Machine-learning estimates, not calculations

| compound | theory | remark | W_sep [J/m²] |
|---|---|---|---|
| cubic Ni3Ge(110)/α-Al(111) interface | surrogate r2SCAN+rVV10 | - | 4.62 |
| trigonal Ti3O(10-11)/B2 SmRh(110) interface | surrogate r2SCAN+rVV10 | - | 3.37 |
| tantalum nitride (10-11) (P-62m)/orthorhombic Ru2Si(001) interface | surrogate r2SCAN+rVV10 | - | 3.34 |
| tetragonal molybdenum disilicide (101)/tetragonal yttrium disilicide (001) interface | surrogate r2SCAN+rVV10 | - | 2.47 |
| orthorhombic Ru2Si(100)/hexagonal vanadium diboride (10-11) interface | surrogate r2SCAN+rVV10 | - | 4.24 |
| tetragonal MnPd(110)/orthorhombic Ir2Si(001) interface | surrogate r2SCAN+rVV10 | - | 3.6 |
| fcc copper(110)/orthorhombic tungsten diphosphide (111) interface | surrogate r2SCAN+rVV10 | - | 2.76 |
| hexagonal scandium diboride (0001)/cubic ZrMo2(111) interface | surrogate r2SCAN+rVV10 | - | 7.89 |
| P-4m2 InGaAs2(100) [zincblende (110)] on Cc Cu2SiS3(010) | surrogate r2SCAN+rVV10 | - | 0.48 |
| trigonal Co2AlSi2(0001)/orthorhombic La3TaO7(110) interface | surrogate r2SCAN+rVV10 | this method failed a lab check: work of separation | 1.54 |
| rhombohedral nickel(II) sulfide (02-21)/hexagonal tungsten mononitride (10-12) interface | surrogate r2SCAN+rVV10 | - | 3.76 |
| tetragonal tantalum phosphide (101)/cubic YbHg(110) interface | surrogate r2SCAN+rVV10 | - | 2.39 |
| Pnma Ir2Si(100) on I-4 Zr3Te(110) | surrogate r2SCAN+rVV10 | - | 5.86 |
| face-centered cubic gold(110)/A15 Nb3Te(100) interface | surrogate r2SCAN+rVV10 | - | 3.36 |
| Pm-3m SrMg(100) on P-6m2 WN(0001) | surrogate r2SCAN+rVV10 | - | 3.93 |
| NaCl-type mercury polonide (100)/α-W(100) interface | surrogate r2SCAN+rVV10 | - | 3.18 |